formula, symmetry, functional, result
BaSr15, P4/mmm, ML-r2SCAN meta-GGA, formation energy with spin-orbit coupling 0.00 eV/atom
C6H4BrSO, "P21/c, monoclinic", ML-r2SCAN+rVV10, volume 12.2 Å³/atom
Co5Ga4Te, "P4/mmm, tetragonal", ML-r2SCAN meta-GGA, interband ε2 (3 eV) 10.5
La5Zn4Sn7MoPd4, "P-4m2, tetragonal", ML-r2SCAN meta-GGA, colour CIELAB (L*) 77.4
C8H5BrO3, P21/c, ML-r2SCAN+rVV10, minimum lattice thermal conductivity 0.778 W/(m K)
C7H8ClNO3S, Cc, ML-r2SCAN+rVV10, distance to the next valence band 0.001 eV
YScCGa2, "P4/nmm, tetragonal", ML-r2SCAN meta-GGA, absorption of a small sphere in water (700 to 1350 nm) 5.47 μm²/μm³
Y2FeRh4Ge3, "P-4m2, tetragonal", ML-r2SCAN meta-GGA, daylight through a 10 nm film 26.0 %
PbPdSe, "P213, cubic", ML-r2SCAN meta-GGA, transverse sound speed 1.77 km/s
LaPd2Pb, "Pmma, orthorhombic", ML-r2SCAN meta-GGA, elastic constant (C33) 98 GPa
CeAg2Hf, "Fm-3m, cubic", ML-r2SCAN meta-GGA, reflectance (650 nm) 54.8 %
Co6PtRh, Cmmm, ML-r2SCAN meta-GGA, daylight through a 10 nm film 17.8 %